Surrogate-model predictions

Compound & Theory & Remark & Result \\
\hline
Pd$_5$B$_2$(100)/Hf(0001) interface & surrogate r²SCAN+rVV10 & - & ideal work of separation (W$_{sep}$) 4.52 J m-2 \\
R-3m PtTe(0001) on P-3m1 Ge2As2Te5(0001) & surrogate r²SCAN+rVV10 & this method failed a lab check: work of separation & ideal work of separation (W$_{sep}$) 0.51 J m-2 \\
BaAg$_5$(11-21)/Ta$_2$N(10-10) interface & surrogate r²SCAN+rVV10 & - & ideal work of separation (W$_{sep}$) 2.32 J m-2 \\
Co$_2$Si(101)/LiI(110) interface & surrogate r²SCAN+rVV10 & this method failed a lab check: work of separation & ideal work of separation (W$_{sep}$) 0.91 J m-2 \\
CuPd(110) on Al-ended AlB2(0001) (aluminium diboride structure) & surrogate r²SCAN+rVV10 & this method has passed no lab check, and failed one on pairs that react & separation work 4.13 J m-2 \\
Si(111)/SnTe(100) interface & surrogate r²SCAN+rVV10 & - & ideal work of separation (W$_{sep}$) 1.72 J m-2 \\
Ti-terminated 312 MAX-type Ti$_3$SiC$_2$(0001)–La(001) interface & surrogate r²SCAN+rVV10 & this method has passed no lab check, and failed one on pairs that react & separation work 2.43 J m-2 \\
Ti$_3$AlN(110)/SmRh(100) interface & surrogate r²SCAN+rVV10 & - & ideal work of separation (W$_{sep}$) 4.68 J m-2 \\